Machine-learning estimates, not calculations

## barium(110) in contact with Sn-terminated zirconium tin carbide (0001)
estimated r2SCAN+rVV10 results
remark: this method has passed no lab check, and failed one on pairs that react
interfacial cleavage energy: 2.13 J/m^2

## P6/mmm LaCu2(10-11) on F-43m BeSe(110)
estimated r2SCAN+rVV10 results
remark: this method failed a lab check: work of separation
work of separation (WoS): 1.06 J/m^2